Neural-network predictions for real and hypothetical materials (not simulated directly)

ML-hybrid DFT (HSE06) gives ordered Sr0.5Ca0.5Zn2O3 [P-3m1] a predicted band gap of 3.12 eV.
ML-r2SCAN with hybrid band edges predicts that the GaAs/a-Al0.9B0.1N interface (remark: a learned potential made the glass; this method failed a lab check) has an electron tunneling barrier of 1.22 eV.
ML-hybrid DFT (HSE06) predicts that a neutral vacant O site (Va_O) in B1 Mg9 O10 P1 Se3 [P-1] (O-rich) has an energy of formation of 5.23 eV.
ML-r2SCAN+rVV10 predicts that MgB2(10−11) with an Al3Sc(111) overlayer (remark: this method failed a lab check) has a separation work of 2.33 J/m^2.
ML-r2SCAN+rVV10 with HSE06 band edges gives the hexagonal NiAs(10-10)/cubic ZnS(100) interface (remark: this method failed a lab check) an n-type Schottky barrier height of 1.86 eV.
ML-HSE06 + SOC predicts that MgTe/Cd0.8125Mg0.1875Se0.25Te0.75 on CdTe(001) (remark: this method failed a lab check) has an electron barrier from MgTe into Cd0.8125Mg0.1875Se0.25Te0.75 of -1.12 eV.
ML-DFT (r2SCAN) gives Bi1 Li2 O6 Pa1 [R-3] an effective mass of holes of 2.14 m_0.
ML-DFT (r2SCAN) gives Al2WPd [P4/mmm] a formation energy from the elements of -0.37 eV atom⁻¹.
ML-r2SCAN+rVV10 gives Al2SiO5(001) with a Pd(001) overlayer (remark: this method failed a lab check) a separation work of 1.04 J/m^2.
ML-DFT (r2SCAN) gives Co2 Pd1 Si2 [Ibam] a modulus of rigidity (G) of 84 GPa.
ML-DFT (r2SCAN) gives Ga3 O6 Sc1 [P-1] a predicted band gap of 3.57 eV.
ML-r2SCAN+rVV10 predicts that Ba2AgAs [P41212] (at 300 K) has a phonon thermal conductivity of the isotopically pure crystal of 0.89 W/mK.
ML-DFT (r2SCAN) predicts that amorphous Si39Ta35Sc26 oxynitride with 40% N (remark: a learned potential made the glass) has a ΔEf of -2.29 eV atom⁻¹.
ML-HSE06 + SOC gives the GaSb0.5As0.5/In0.5625Al0.0625Ga0.375As heterojunction on InP(001) (remark: this method failed a lab check) a hole barrier from GaAs0.5Sb0.5 into In0.5625Al0.0625Ga0.375As of 0.40 eV.
ML-r2SCAN+rVV10 predicts that Ag1 Bi6 Cl5 S19 Zr6 [P21/m] has a modulus of rigidity (G) of 16.5 GPa.
ML-r2SCAN+rVV10 gives a-Se56Zn36Te8 (remark: a learned potential made the glass) a modulus of elasticity in tension of 30.1 GPa.